## tetragonal Zr10BeBi5 intermetallic in #97
ML-r²SCAN results
elastic tensor component C33: 201 GPa

## rhombohedral europium vanadium selenide (EuV6Se8) in #148
ML-r²SCAN results
elastic tensor component C33: 125 GPa

## YPt5Si2 in Immm
ML-r²SCAN results
elastic tensor component C33: 276 GPa

## hexagonal vanadium aluminum carbide (VAl3C3) in #194
ML-r²SCAN results
elastic tensor component C33: 364 GPa

## triclinic PH11Pb2C18F14 in #2
ML-r2SCAN+rVV10 results
elastic tensor component C33: 32 GPa

## orthorhombic CaZnSn2 intermetallic in #63
ML-r²SCAN results
elastic tensor component C33: 85 GPa

## triclinic AlC8Hf4MgZr2 in #1
ML-r²SCAN results
elastic tensor component C33: 386 GPa

## tetragonal magnesium mercury beryllium telluride (Mg2HgBe2Te5) in #119
ML-r2SCAN+rVV10 and r2SCAN results
elastic tensor component C33: 69 GPa

## Hf3Au2Zn3 in Pmmm
ML-r²SCAN results
elastic tensor component C33: 167 GPa

## tetragonal HoCd2Bi4 intermetallic in #129
ML-r2SCAN+rVV10 results
elastic tensor component C33: 68 GPa

## tetragonal Y2Cu3AuIn4 intermetallic in #115
ML-r²SCAN results
elastic tensor component C33: 117 GPa

## monoclinic Mg6PdAg5 intermetallic in #10
ML-r²SCAN results
elastic tensor component C33: 127 GPa

## trigonal Ga4O3TeTi8 in #164
ML-r²SCAN results
elastic tensor component C33: 212 GPa

## orthorhombic VC10N2H8F3 in #23
ML-r2SCAN+rVV10 and HSE06 results
elastic tensor component C33: 43 GPa

## Ba2SrYAu in Pc
ML-r²SCAN results
elastic tensor component C33: 29 GPa

## orthorhombic AlBi2NiPt2Y3 in #38
ML-r²SCAN results
elastic tensor component C33: 153 GPa